orthorhombic Al1 Ga2 Pd1 Rh2 Zr3 (Amm2, orthorhombic) / ML-DFT-r2SCAN / plasma frequency: 3.17 eV
tetragonal Co1 Sc2 Ti2 (I4/mmm, tetragonal) / ML-DFT-r2SCAN / plasma frequency: 2.87 eV
monoclinic Ga4 La3 Sc2 (C2/m, monoclinic) / ML-DFT-r2SCAN / plasma frequency: 1.81 eV
Sr6HfSbO9 (Pnma) / ML-DFT-r2SCAN / plasma frequency: 1.20 eV